Estimated by a model fitted to DFT

Within surrogate HSE06, magnesium at the hafnium position adjacent to sodium at the hafnium position in monoclinic HfO<sub>2</sub> in #14 (remark: shallow levels aren't counted) is found to have a transition level above valence band (-1/-3) of 1.64 eV.
Within ML-estimated HSE06, Cl on Si's site next to N on C's site in 4H-SiC in P63mc is found to have a binding energy (positive if they attract) (Fermi level at the valence band's top) of -1.39 eV.
Within surrogate HSE06, oxygen at the nitrogen position adjacent to zirconium at the aluminum position in AlN (remark: shallow levels aren't counted) is found to have a transition level above valence band (+1/0) of 4.26 eV.